Predictions of a model fitted to DFT (not simulated directly)

When ScHf3Zr2AgTe2 (Amm2) is calculated with ML-r²SCAN+rVV10, the E_f is -0.51 eV per atom.
We ran ML-r²SCAN with HSE06's shift on amorphous Hf47Si29Al24 oxynitride with 50% N (remark: a learned potential made the glass; this method failed a lab check) and found that its estimated optical band gap Eg from the Tauc plot is 3.81 eV.